Machine-learning estimates, not calculations

surrogate HSE06 predicts that interstitial In (In(i)) diffusion in 3C-SiC (F-43m, cubic) (q = +3) has a migration barrier of 3.38 eV. ML-HSE06 predicts that interstitial Fe (Fe(i)) diffusion in monoclinic HfO2 (P21/c, monoclinic) (q = +4) has a migration barrier of 3.09 eV.